README: all listed values are machine-learned estimates of what the stated method would give and should not be cited as calculations or measurements. Some random noise has been added.

This section concerns the Fe_i defect at the buried interface of amorphous Ta0.6Si0.4O2.3-covered Si(001) (remark: an idealized interface; a learned potential made the glass), whose minimum segregation energy (interface minus semiconductor interior, at the most favourable site) in ML-estimated r2SCAN is -0.3 eV.
The short answer is that the ML-estimated r2SCAN segregation energy (best interface site versus semiconductor bulk, negative values favour pile-up) for the N_Ge substitutional defect at the plane of contact between PtIn2 and Ge(110) (remark: an idealized interface) is -2.3 eV.
For one Bi atom in place of a host Si atom at the Si(111) face beneath a layer of Ta2Co (relaxed from COD 1524529) (remark: an idealized interface), ML-estimated r2SCAN gives the interface segregation energy as -1.0 eV.
What does ML-estimated r2SCAN give for the dopant segregation energy of an extra Zr atom between lattice sites where Hf4CuSi4 (relaxed from COD 7213544) meets Si(001) (remark: an idealized interface)? about -3.3 eV.
For interstitial Pt at the interface of Si(001) with an overlayer of ScPd2Ga (remark: an idealized interface), ML-estimated r2SCAN gives the segregation energy (dopant energy at the best interface site minus that inside the semiconductor) as -1.8 eV.
As for As on a host lattice site at an interface site in the ErSb/Si(110) stack (remark: an idealized interface), the segregation energy with ML-estimated r2SCAN comes out at about -1.3 eV.
As for Au at an interstitial site placed at the ZrH (relaxed from COD 1540981)-on-Si(110) interface (remark: an idealized interface), the segregation energy (best interface site versus semiconductor bulk, negative values favour pile-up) with ML-estimated r2SCAN comes out at -3.7 eV.
For Se on a host lattice site placed at the Zr5Ge3-on-Si(111) interface (remark: an idealized interface), the ML-estimated r2SCAN segregation energy is -1.9 eV.
For the energy of segregation (dopant at the optimal interface site minus dopant in the semiconductor) of an interface between Rh2Ge and SiGe(001) containing Te on a host lattice site (remark: an idealized interface), ML-estimated r2SCAN yields -2.44 eV.
Checked the ML-estimated r2SCAN segregation energy (dopant energy at the best interface site minus that inside the semiconductor) for the B interstitial sitting between the Ir2Si film and the SiGe(001) surface (remark: an idealized interface) and got about -2.5 eV.
If ML-estimated r2SCAN is used for interstitial Mo at the boundary between Ge(001) and a film of ZrSi2 (remark: an idealized interface), the resulting bulk-to-interface transfer energy (dopant energy at the best interface site minus that in the semiconductor) is -2.6 eV.
We consider BeAu on Si(001) with Ga substituting for Si at the interface (remark: an idealized interface), for which the ML-estimated r2SCAN segregation energy is -0.68 eV.
For an interface between La and Si(111) containing the Ga_Si substitutional defect (remark: an idealized interface), we find the ML-estimated r2SCAN dopant segregation energy (best interface site relative to the semiconductor interior, negative if the interface is preferred) to be -0.76 eV.
Method: ML-estimated r2SCAN; property: interfacial dopant segregation energy; structure: the Cu_i defect at the buried interface of Ni3Sb (relaxed from COD 1537947)-covered Si(111) (remark: an idealized interface); value: about -2.07 eV.
[ML-estimated r2SCAN] The segregation energy (negative when the best interface site is more stable than a site inside the semiconductor) for substitutional Be on the Si site sitting between the Ti3Pt5 (relaxed from COD 1522192) film and the Si(110) surface (remark: an idealized interface) is -2.32 eV.
Turning to an interface between VN and Si(001) containing N at an interstitial site (remark: an idealized interface), the ML-estimated r2SCAN segregation energy (energy change on moving the dopant from inside the semiconductor to its most stable interface site) amounts to -2.06 eV.
System: BaGe on Si(001) with interstitial F at the interface (remark: an idealized interface); functional: ML-estimated r2SCAN; dopant segregation energy (best interface site relative to the semiconductor interior, negative if the interface is preferred): -3.2 eV.
In the ML-estimated r2SCAN description of the Nb_i defect at the interface that Si(001) forms with ZrAg (relaxed from COD 1509569) (remark: an idealized interface), the best-site segregation energy (interface minus semiconductor interior) is -2.20 eV.
